Properties predicted by machine learning for possibly hypothetical materials (not simulated directly)

We ran ML-r²SCAN+rVV10 on Nb₃S₆Sb [Cm] and found that its formation energy is -1.11 eV/atom.
When Ag₆Cd₂Mo₃S₁₂Te₄ [I-42m] is calculated with ML-r²SCAN, the electronic permittivity by r2SCAN is 7.13.